Neural-network predictions for materials that may not exist (not first-principles results).

Calculations on the (10-2) surface of Ac3SbO3 [C2/m] (from the bulk band edges) with ML-r2SCAN yield an IP of 2.92 eV.

With ML-r2SCAN, we obtain for LuCuSeS [#156] a conduction-band effective mass of 0.76 m0.

With ML-r2SCAN, we obtain for the interface between MnSb and a-HfSiO4 (remark: a learned potential made the glass) an unrelaxed Wad of 0.09 J m-2.

Calculations on the (310) face of CaCu2Ga2 [#139] with ML-r2SCAN yield a WF of 3.71 eV.

Calculations on V5MoRu2 [#139] with ML-r2SCAN yield a ΔHf of -0.31 eV/atom.

Calculations on Y3Cu4Al2 [#166] with ML-r2SCAN, quasi-harmonic to first order yield a mean linear thermal expansion coefficient at 300 K from r2SCAN of 14.1 ppm/K.

With ML-HSE06 on a learned potential's paths, we obtain for vacancy-mediated F self-diffusion in Cs2TlRhF6 [#225] (ion charge: -1, path: the easiest) an Em of 0.42 eV.

With ML-r2SCAN, we obtain for NaSb3O5 [P21/c] a hole mass of 2.17 m0.